Surrogate-model predictions

Compound	Method	Remark	Work of separation W_sep [J m-2]
film of La(001) on Ti2N(111)	estimated r2SCAN+rVV10	this method has passed no lab check, and failed one on pairs that react	2.05